At the ML-DFT-r2SCAN level, CaO2 (Pa-3) shows a mean lattice thermal conductivity with one isotope of each element at 300 K by the Boltzmann equation in r2SCAN of 10.9 W/(m K). According to ML-DFT-r2SCAN, C9H20ClO3PV (P-1) (at 300 K) has an isotopically pure lattice thermal conductivity of 1.34 W/(m K). According to ML-DFT-r2SCAN, BaSn3O4 (P-62c) has a mean lattice thermal conductivity with one isotope of each element at 300 K by the Boltzmann equation in r2SCAN of 3.6 W/(m K). According to ML-DFT-r2SCAN, BaMn2AsP (I4mm) (at 300 K) has an isotopically pure lattice thermal conductivity of 4.3 W/(m K). At the ML-DFT-r2SCAN level, In4HgP4S (I-4) shows a mean lattice thermal conductivity with one isotope of each element at 300 K by the Boltzmann equation in r2SCAN of 4.7 W/(m K). According to ML-r2SCAN+rVV10, GdKS4 (P4/nbm) (at 300 K) has an isotopically pure lattice thermal conductivity of 3.4 W/(m K). At the ML-r2SCAN+rVV10 level, RuBaI6 (C2/c) (at 300 K) shows an isotopically pure lattice thermal conductivity of 0.38 W/(m K). According to ML-r2SCAN+rVV10, SnAl2ZnSb4 (I-42m) (temperature: 300) has a mean lattice thermal conductivity with one isotope of each element at 300 K by the Boltzmann equation in r2SCAN of 22.7 W/(m K).